# A fitted model's guesses for known or invented materials

orthorhombic CaHgGeS4 (Ama2) by ML-r2SCAN+rVV10 shifted to the HSE06 gap → refractive index at long wavelengths 2.43
triclinic Bi2GeO4(CN2) (P-1) by ML-r2SCAN shifted to the HSE06 gap → refractive index at long wavelengths 2.19
C14H10O4Nb2 (P-1) by ML-r2SCAN+rVV10 shifted to the HSE06 gap → refractive index at long wavelengths 2.00
trigonal Fr3Na(GeO3)2 (P-3m1) by ML-r2SCAN+rVV10 shifted to the HSE06 gap → refractive index at long wavelengths 1.75
KPuAg3Br7 (I-42m) by ML-r2SCAN+rVV10 shifted to the HSE06 gap → refractive index at long wavelengths 1.91
monoclinic Cs2Cr4TeSe2O15 (P21) by ML-r2SCAN shifted to the HSE06 gap → refractive index at long wavelengths 1.81
tetragonal Hf2Zr3Ti3O16 (I-4m2) by ML-r2SCAN+rVV10 shifted to the HSE06 gap → refractive index at long wavelengths 2.16
rhombohedral Co3O3(PO4) (R3m) by ML-r2SCAN+U shifted to the HSE06 gap → refractive index at long wavelengths 2.19
rhombohedral KRb(BH4)2 (R-3m) by ML-r2SCAN shifted to the HSE06 gap with spin–orbit coupling → refractive index at long wavelengths 1.536
tetragonal LaKSbF (P4/nmm) by ML-r2SCAN shifted to the HSE06 gap → refractive index at long wavelengths 2.78
monoclinic RbAlP2SeS6 (C2) by ML-r2SCAN+rVV10 shifted to the HSE06 gap → refractive index at long wavelengths 2.23
CsY4Tl3Zn4Cl24 (Imma) by ML-r2SCAN shifted to the HSE06 gap → refractive index at long wavelengths 1.79